Learned estimates of DFT results for possibly hypothetical materials (not calculations)

SrCoAl2 (space group C2/m, #12)
functional: ML-r2SCAN meta-GGA
Θ_D: 359 K

Y3Ni2Cu7 (space group R-3m, #166)
functional: ML-r2SCAN meta-GGA
Θ_D: 319 K

Ca5Au (space group Cm, #8)
functional: ML-r2SCAN meta-GGA
Θ_D: 178 K

BaSc4InO7 (space group P1, #1)
functional: ML-r²SCAN+U
Θ_D: 454 K

Al2(SeO3)3 (space group P63/m, #176)
functional: ML-r2SCAN meta-GGA
Θ_D: 374 K

Ta2GaIr (space group Amm2, #38)
functional: ML-r2SCAN meta-GGA
Θ_D: 338 K

HfZrN (space group C2/m, #12)
functional: ML-r2SCAN meta-GGA
Θ_D: 378 K

Ba3Ta3In3Pd3Pt (space group P-62m)
functional: ML-r2SCAN meta-GGA
Θ_D: 184 K

CuCrIr2 (space group P1, #1)
functional: ML-r2SCAN meta-GGA
Θ_D: 379 K

IrVPuO6 (space group P42nm)
functional: ML-r²SCAN+U
Θ_D: 420 K

NbON (space group P1, #1)
functional: ML-r2SCAN meta-GGA
Θ_D: 649 K

Zr3O4 (space group I4/m, #87)
functional: ML-r²SCAN+U
Θ_D: 546 K

Pt5InF (space group P4/mmm)
functional: ML-r2SCAN meta-GGA
Θ_D: 227 K

ZrRhIn2 (space group I4/mmm)
functional: ML-r2SCAN meta-GGA
Θ_D: 289 K

Pt3Ag2B (space group Cmcm)
functional: ML-r2SCAN meta-GGA
Θ_D: 239 K

TiTa2 (space group I4/mmm)
functional: ML-r2SCAN meta-GGA
Θ_D: 240 K

Nb2Si3Ir (space group P63/mmc, #194)
functional: ML-r2SCAN meta-GGA
Θ_D: 475 K

Rb2Ba2(CO3)3 (space group I213, #199)
functional: ML-r2SCAN meta-GGA
Θ_D: 266 K

Hf2MgIr2 (space group Immm, #71)
functional: ML-r2SCAN meta-GGA
Θ_D: 233 K

YGeO3(NO3) (space group Cmce, #64)
functional: ML-r²SCAN+rVV10
Θ_D: 451 K

Ca2Y3Pt2 (space group C2/m)
functional: ML-r2SCAN meta-GGA
Θ_D: 217 K

K3Tb(PO4)2 (space group P21/m, #11)
functional: ML-r2SCAN meta-GGA
Θ_D: 400 K

Y2ZnSiGe (space group Pmmn, #59)
functional: ML-r2SCAN meta-GGA
Θ_D: 377 K

Cr(BF4)2 (space group C2/c, #15)
functional: ML-r²SCAN+U
Θ_D: 244 K